Surrogate-model predictions

| compound | method | remark | work of interfacial separation [J/m²] |
|---|---|---|---|
| Fm-3m VN(100) on I4/mcm RbN3(112) | ML-estimated r²SCAN+rVV10 | this method failed a lab check: work of separation | 0.63 |